# Neural-network predictions for known or invented materials

Ti<sub>12</sub>O<sub>29</sub> in P-1, triclinic / ML-r2SCAN+U / estimated least direct gap slope with log volume -0.59 eV
YNbHf<sub>2</sub>O<sub>8</sub> in P2/c, monoclinic / ML-r2SCAN+U / estimated least direct gap slope with log volume -1.73 eV
Rb<sub>2</sub>LiAl<sub>3</sub>F<sub>12</sub> in R-3m, rhombohedral / ML-r2SCAN meta-GGA / estimated least direct gap slope with log volume -6.32 eV
Rb<sub>2</sub>CdCr<sub>2</sub>O<sub>8</sub> in R-3m, rhombohedral / ML-r2SCAN meta-GGA / estimated least direct gap slope with log volume 0.29 eV
CaNaGaF<sub>6</sub> in P-31c, trigonal / ML-r2SCAN meta-GGA / estimated least direct gap slope with log volume -4.01 eV
CoGeTe in Pbca, orthorhombic / ML-r2SCAN meta-GGA / estimated least direct gap slope with log volume -0.28 eV
LiCoP3O9 in P212121 / ML-r2SCAN+U / estimated least direct gap slope with log volume 1.29 eV
Mo<sub>2</sub>Sb<sub>2</sub>O<sub>11</sub> in R-3m, rhombohedral / ML-r2SCAN+rVV10 / estimated least direct gap slope with log volume -1.30 eV